Surrogate-model predictions

Formula & Symmetry & System & Functional & Remark & Result \\
\hline
crystalline InGaZnO4, with Ga and Zn ordered in rows & - & Sc-on-In substitution as a nearest neighbour of Al on the Zn sublattice & surrogate HSE06 & - & fixed-charge binding energy (q = +1) 0.03 eV \\
tetragonal SrTiO3 & - & Be on Sr's site next to W on Ti's site & ML-HSE06 & shallow levels aren't counted & 0/-1 thermodynamic level (from VBM) 3.38 eV \\
bixbyite In2O3 & Ia-3 & F_O substitutional defect with As substituting for In as its nearest neighbour & ML-estimated HSE06 & shallow levels aren't counted & transition level above valence band (+3/+1) 1.81 eV \\
CoSi2 & Fm-3m & Ga hopping via vacancies, fluorite-type, on Si's site, paired with a vacancy of Si & ML-r2SCAN & - & migration barrier 1.93 eV \\